# Neural-network predictions for known or invented materials

According to ML-r2SCAN+rVV10 with HSE06 band edges, Pd(100)/ML MoSi2N4 (remark: this method failed a lab check) has an n-type Schottky barrier height of 0.50 eV.

At the ML-r2SCAN+rVV10 with HSE06 band edges level, ZrN(100)/ML arsenene (remark: this method failed a lab check) shows an n-type Schottky barrier height of 0.31 eV.

According to ML-r2SCAN+rVV10 with HSE06 band edges, Bi(0001)/ML phosphorene (remark: this method failed a lab check) has an n-type Schottky barrier height of 0.48 eV.

At the ML-r2SCAN+rVV10 with HSE06 band edges level, WSi2(110)/ML PtS2 (remark: this method failed a lab check) shows an n-type Schottky barrier height of 1.09 eV.